{"compound": "amorphous As21S36Te43", "method": "ML-r2SCAN+D3", "remark": "a learned potential made the glass", "predicted bandgap without tail states [eV]": 1.19}
{"compound": "R-3m KLaTe2(0001)/P2_1/c tricalcium tungstate (010) heterojunction", "method": "ML-r2SCAN+rVV10 with HSE06 band edges", "VBO (KLaTe2 relative to Ca3WO6) [eV]": 3.62}
{"compound": "amorphous Cr40Zr32Ba28 oxide", "method": "ML-r2SCAN with HSE06's shift", "remark": "a learned potential made the glass; this method failed a lab check", "predicted Tauc gap energy ET [eV]": 3.98}
{"compound": "Co2Te3", "space_group": "#148", "method": "ML-r2SCAN+rVV10", "predicted VBM–CBM gap [eV]": 0.00}
{"compound": "ZnRbTe", "space_group": "#51", "system": "temperature: 300 K", "method": "ML-r2SCAN+rVV10", "lattice thermal conductivity κ_pure of isotopically pure material [W m-1 K-1]": 0.82}
{"compound": "Mg5SrLa4", "space_group": "#123", "method": "ML-r2SCAN meta-GGA", "predicted VBM–CBM gap [eV]": 0.00}
{"compound": "AgTeO4", "space_group": "#82", "method": "ML-r2SCAN meta-GGA", "predicted VBM–CBM gap [eV]": 0.57}
{"compound": "amorphous Hf53Te27Al16Mo4 oxide", "method": "ML-r2SCAN meta-GGA", "remark": "a learned potential made the glass", "static dielectric constant ε0": 16.1}